Machine-learning estimates, not calculations

* ZnO (11−20) (wurtzite type)–Ag (001) interface: ML-r2SCAN+rVV10 (remark: this method failed a lab check: a work of adhesion's change between two substrates) work of separation W_sep 1.04 J m⁻²
* I4/mmm WSi2(110) on Pm-3m KZnF3(110): ML-r2SCAN+rVV10 (remark: this method failed a lab check: work of separation) work of separation W_sep 1.15 J m⁻²
* film of tetragonal Hf2Ge (112) on bcc Li (110): ML-r2SCAN+rVV10 work of separation W_sep 1.99 J m⁻²
* film of rhombohedral Ni3C (01-12) on tetragonal Cu2ZnGeSe4 (101): ML-r2SCAN+rVV10 (remark: this method failed a lab check: work of separation) work of separation W_sep 2.43 J m⁻²
* SrHfO3 (001) (orthorhombic perovskite type)–Pt (111) interface: ML-r2SCAN+rVV10 (remark: this method failed a lab check: a work of adhesion's change between two substrates) work of separation W_sep 1.47 J m⁻²
* Zr(0001) on MgAl2O4(001) (spinel structure): ML-r2SCAN+rVV10 (remark: this method failed a lab check: a work of adhesion's change between two substrates) work of separation W_sep 1.39 J m⁻²
* film of cubic CoSi2 (111) on orthorhombic Au2O3 (100): ML-r2SCAN+rVV10 (remark: this method failed a lab check: work of separation) work of separation W_sep 3.95 J m⁻²
* film of monoclinic MoO2 (10-1) on orthorhombic PtF4 (010): ML-r2SCAN+rVV10 (remark: this method failed a lab check: work of separation) work of separation W_sep 1.09 J m⁻²
* film of cubic Co2MnGa (111) on trigonal MgO2H2 (0001): ML-r2SCAN+rVV10 (remark: this method failed a lab check: work of separation) work of separation W_sep 0.62 J m⁻²
* R-3m RbLaSe2(10-14) on Fmmm Rb2P3(001): ML-r2SCAN+rVV10 work of separation W_sep 0.27 J m⁻²
* P6422 TaSi2(10-11) on P-3m1 Rb2PtC2(11-20): ML-r2SCAN+rVV10 (remark: this method failed a lab check: work of separation) work of separation W_sep 1 J m⁻²
* film of tetragonal Nb5Ge3 (110) on orthorhombic Cs2P3 (001): ML-r2SCAN+rVV10 (remark: this method failed a lab check: work of separation) work of separation W_sep 0.42 J m⁻²
* film of L12 ThRh3 (111) on cubic YB6 (111): ML-r2SCAN+rVV10 work of separation W_sep 4.48 J m⁻²
* film of zircon-type ZrSiO4 (100) on rhombohedral ZrCl2 (0001): ML-r2SCAN+rVV10 work of separation W_sep 0.33 J m⁻²
* P63/mcm Hf5Si3(10-11) on Pm-3m NiAl(110): ML-r2SCAN+rVV10 work of separation W_sep 3 J m⁻²
* film of orthorhombic Ni2Ge (001) on hexagonal Zr (10-11): ML-r2SCAN+rVV10 work of separation W_sep 4.55 J m⁻²